Machine-learning estimates for real and hypothetical materials (not simulated directly).

K(110) on VB(111) (CrB structure) by ML-r2SCAN+rVV10 (remark: this method failed a lab check) -> work of adhesion (capped at twice the metal surface energy) 0.262 J m-2
Ni(111) on TaSi2(11−21) (C40 structure) by ML-r2SCAN+rVV10 (remark: this method failed a lab check) -> work of adhesion (capped at twice the metal surface energy) 4.48 J m-2
YTaO₄ (010) covered by Cr (110) by ML-r2SCAN+rVV10 (remark: this method failed a lab check) -> work of adhesion (capped at twice the metal surface energy) 1.51 J m-2
TaB (111) covered by Ta (110) by ML-r2SCAN+rVV10 (remark: this method failed a lab check) -> work of adhesion (capped at twice the metal surface energy) 5.2 J m-2
C54-type TiSi₂ (111) covered by Nb (110) by ML-r2SCAN+rVV10 (remark: this method failed a lab check) -> work of adhesion (capped at twice the metal surface energy) 4.05 J m-2
CuAu(101) on Ti-ended TiB2(0001) (aluminium diboride structure) by ML-r2SCAN+rVV10 (remark: this method failed a lab check) -> work of adhesion (capped at twice the metal surface energy) 2.77 J m-2
K-terminated KMgF₃ (001) covered by RuAl (110) by ML-r2SCAN+rVV10 (remark: this method failed a lab check) -> work of adhesion (capped at twice the metal surface energy) 0.338 J m-2
Y₂Si₂O₇ (111) covered by Pb (001) by ML-r2SCAN+rVV10 (remark: this method failed a lab check) -> work of adhesion (capped at twice the metal surface energy) 0.397 J m-2
Mo-terminated Mo₃Si (001) covered by TiN (001) by ML-r2SCAN+rVV10 (remark: this method failed a lab check) -> work of adhesion (capped at twice the metal surface energy) 2.32 J m-2
Al-terminated Nb₂AlC (0001) covered by Ni (111) by ML-r2SCAN+rVV10 (remark: this method failed a lab check) -> work of adhesion (capped at twice the metal surface energy) 4.46 J m-2
Ni(001) on SrF2(110) (fluorite structure) by ML-r2SCAN+rVV10 (remark: this method failed a lab check) -> work of adhesion (capped at twice the metal surface energy) 0.63 J m-2
Al-terminated Ti₂AlN (0001) covered by Fe (110) by ML-r2SCAN+rVV10 (remark: this method failed a lab check) -> work of adhesion (capped at twice the metal surface energy) 3.94 J m-2
AgMg(110) on Al-ended Ti2AlN(0001) (211 MAX structure) by ML-r2SCAN+rVV10 (remark: this method failed a lab check) -> work of adhesion (capped at twice the metal surface energy) 2.19 J m-2
Si-terminated V₃Si (111) covered by Pd (111) by ML-r2SCAN+rVV10 (remark: this method failed a lab check) -> work of adhesion (capped at twice the metal surface energy) 3.76 J m-2
YAlO₃ (010) covered by In (101) by ML-r2SCAN+rVV10 (remark: this method failed a lab check) -> work of adhesion (capped at twice the metal surface energy) 1.08 J m-2
Sr-terminated SrMoO₃ (001) covered by Ag (001) by ML-r2SCAN+rVV10 (remark: this method failed a lab check) -> work of adhesion (capped at twice the metal surface energy) 1.06 J m-2
Ta(110) on BeAl2O4(100) (olivine structure) by ML-r2SCAN+rVV10 (remark: this method failed a lab check) -> work of adhesion (capped at twice the metal surface energy) 2.03 J m-2
Os(0001) on TiO2(101) (rutile structure) by ML-r2SCAN+rVV10 (remark: this method failed a lab check) -> work of adhesion (capped at twice the metal surface energy) 1.62 J m-2
HfSi₂ (101) covered by Mo (110) by ML-r2SCAN+rVV10 (remark: this method failed a lab check) -> work of adhesion (capped at twice the metal surface energy) 4.14 J m-2
Ta-terminated Ta₂B (001) covered by Cd (0001) by ML-r2SCAN+rVV10 (remark: this method failed a lab check) -> work of adhesion (capped at twice the metal surface energy) 0.94 J m-2
Ru(0001) on SiO2(101) (α-cristobalite structure) by ML-r2SCAN+rVV10 (remark: this method failed a lab check) -> work of adhesion (capped at twice the metal surface energy) 0.473 J m-2
VC (001) covered by Ga (010) by ML-r2SCAN+rVV10 (remark: this method failed a lab check) -> work of adhesion (capped at twice the metal surface energy) 1.54 J m-2
PdSi (011) covered by Cd (0001) by ML-r2SCAN+rVV10 (remark: this method failed a lab check) -> work of adhesion (capped at twice the metal surface energy) 0.92 J m-2
Ti₂N (101) covered by Mo (110) by ML-r2SCAN+rVV10 (remark: this method failed a lab check) -> work of adhesion (capped at twice the metal surface energy) 3.66 J m-2